# Values estimated by a neural network for possibly hypothetical materials (not calculations)

I-42d CuBSe2(101) on Pnnm OsAs2(010); ML-r²SCAN+rVV10 with HSE06 band edges; VBO (CuBSe2 relative to OsAs2) 0.35 eV
P2/c MgWO4(010) on Pm-3m SrTiO3(100); ML-r²SCAN+rVV10 with HSE06 band edges; VBO (MgWO4 relative to SrTiO3) -1.17 eV